Properties predicted by machine learning (not simulated directly).

We ran ML-r2SCANh on LiAlHf2N4 [Pc] and found that its ΔHf is -1.64 eV atom⁻¹. We ran ML-r2SCAN+rVV10 with HSE06 band edges on a hexagonal BaAgSb(10-10)/cubic Si(100) stack, fit 2 and found that its VBM of BaAgSb relative to Si is 0.66 eV. We ran ML-r2SCAN on LaY2ScNi4 [Pmm2] and found that its estimated electronic band gap is 0.00 eV. We ran ML-r2SCAN on Rb2CePuS4 [P2/m] and found that its hole effective mass is 8.5 m₀. When the (0 0 1) surface plane of CuS (copper(II) sulphide) [Pmmn] is calculated with ML-r2SCAN+D4, the vacuum work function is 5.53 eV. When SrCaMg(PO4)2 [P-1] is calculated with ML-r2SCAN+U, the bulk modulus is 85 GPa. We ran ML-HSE06 on Rh3GaSnSe2 [P4mm] and found that its estimated electronic band gap is 0.00 eV. When Sc3Zr7C8 [P-43m] is calculated with ML-r2SCAN, the bulk modulus is 170 GPa. We ran ML-HSEsol on Eu2YTa2NbO12 [C2/c] and found that its ε_inf is 4.30. When Sn2VCl6 [P21/c] is calculated with ML-r2SCAN+U+rVV10, the effective mass of electrons is 1.12 m₀. When ScAg [Pm-3m] is calculated with ML-r2SCAN (remark: without LO-TO splitting), the top zone-centre optical mode is 174 1/cm. When a-Ta0.41Mg0.26Ge0.22Ti0.11O1.94 is calculated with ML-r2SCAN+rVV10 (remark: a learned potential made the glass), the gravimetric density is 5.87 g/cm3. We ran ML-r2SCAN on MnRh5Pt6 [Immm] and found that its plasma energy ħω_p is 4.14 eV. When aureolin (K3Co(NO2)6) is calculated with ML-r2SCAN (remark: without LO-TO splitting), the top zone-centre optical mode is 1468 1/cm. When a cubic NaBr(100)/cubic InP(110) stack is calculated with ML-r2SCAN+rVV10 with HSE06 band edges, the VBM of NaBr relative to InP is -2.11 eV. We ran an ML model of a learned potential on a-As0.51S0.37Se0.12 and found that its specific mass is 3.51 g/cm3. When C8H11S5O3 [P-1] is calculated with ML-r2SCAN+rVV10, the hole effective mass is 6.5 m₀. When the 1L SnS2/AuIn2(111) interface is calculated with ML-r2SCAN+rVV10 with HSE06 band edges (remark: this method failed a lab check), the n-type barrier height is 0.18 eV. We ran ML-r2SCAN on PtHfTeSe6 [P1] and found that its static k value is 23.1. When K3TlB4Se16 [C2/c] is calculated with ML-r2SCAN+rVV10, the estimated electronic band gap is 1.60 eV. We ran ML-r2SCAN with HSE06 band edges on Cl on O's site in K4SnO4 [P-1] (remark: further charges may be stable) and found that its (0/+) charge transition level above the VBM is 3.11 eV. We ran ML-r2SCAN on Zr2AuAl3 [P4/mmm] and found that its ΔHf is -0.55 eV atom⁻¹. When BaLiCaSnSe6 [Cm] is calculated with ML-HSE06, the estimated electronic band gap is 0.64 eV. We ran ML-r2SCAN on the (2 3 0) surface plane of MgCd3O4 [Pmn21] and found that its surface energy γ is 1.05 J/m2.